Ga₄Si₃Sr₂Zn in P-4m2 by ML-DFT-r2SCAN -> real part of the dielectric function at 633 nm 0.9
Nb2Fe21B6 in P-31m by ML-revTPSS -> energy advantage of parallel spin alignment over the best alternative arrangement 10 meV per magnetic atom
Ca₇Er₄Mg₃Pt₂ in Pnma by ML-DFT-r2SCAN -> ρλ 38.0 ×10⁻¹⁶ Ω m²
Br₆Na₄Sr in Cmcm by ML-r²SCAN+rVV10 shifted to the HSE06 gap -> zero-frequency electronic refractive index 1.73
FrLi₃Te₂ in P-3m1 by ML-r²SCAN+rVV10 -> c-axis hole effective mass 4.0 m0
Sr2La9Cd4Ga2Ag2 in P-1 by ML-DFT-r2SCAN -> density of states at the Fermi level 0.81 per eV per atom
Ni2PdF8 in C2/m, at 300 K by ML-r²SCAN+U -> median free path of the heat carriers 24.4 nm
BaZrMoN4 in P21/m by ML-r²SCAN + spin-orbit coupling -> SOC-induced conduction-band spin splitting 0.0 meV
AlPt₁₂V₃ in P4/mmm by ML-DFT-r2SCAN -> resistivity × MFP along the best axis 11.6 ×10⁻¹⁶ Ω m²
Ca3Zr2Zn9 in Immm by ML-DFT-r2SCAN -> reflectance at 550 nm 59.5 %
Ca₃O₃V in Cmcm, at 300 kelvin by ML-DFT-r2SCAN -> median lifetime of the phonons responsible for heat conduction 7.7 ps
BaGe₂Pd₂ in I4/mmm by ML-DFT-r2SCAN -> spin-orbit-corrected cohesive energy E_coh 4.26 eV/atom
BaCa₂Cu₂In₂ in R-3m by ML-DFT-r2SCAN -> CIE 1976 lightness 78.5
C₈H₉N₃S in P2₁ by ML-DFT-r2SCAN -> piezoelectric coefficient d_33 maximized over crystal orientation 6.5 pC/N
Ga₂Rh₂Zr in I4/mmm by ML-DFT-r2SCAN -> Im ε_inter at ħω = 5 eV 8.7
Ga₆IrPd₅ in P-4m2 by ML-DFT-r2SCAN -> dip reflectance 38.8 %